Li₈AsCl₅ (space group P6̄m2, No. 187) by ML-r2SCAN+rVV10 -> formation enthalpy -1.70 eV/atom
Ca₂YGaTe₅(010) slab (space group Cmc2₁, No. 36), from the bulk band edges by ML-r2SCAN+rVV10 -> E_vac − E_VBM 5.69 eV
glassy Ta₀.₉₆Hf₀.₀₄O₂.₄₈ by ML-r2SCAN+rVV10 (remark: a learned potential made the glass) -> ΔE_f -3.05 eV/atom
TlMnZrF₇ (space group Cmcm, No. 63) by ML-r2SCAN+U -> electron band mass 1.60 m₀
amorphous Si84Ti10Sr6 oxide by ML-r2SCAN+rVV10 (remark: a learned potential made the glass) -> ΔE_f -3.03 eV/atom
La₂ScBiO₆ (space group C2/c, No. 15) by ML-HSE06 -> electronic part of the relative permittivity (ε_el) 4.71
LaGa0.75Sc0.25O3/LaScO3 on NdScO3(001) by an ML model of a dielectric-dependent hybrid + SOC (remark: this method failed a lab check) -> E_c(second layer) - E_c(first layer) -0.07 eV
GaPSb (Sb content 12.5%)/InGaP (In content 25%) heterojunction, (001) orientation, at the in-plane lattice constant of GaAs by ML-HSE06 + SOC (remark: this method failed a lab check) -> E_c(second layer) - E_c(first layer) 0.12 eV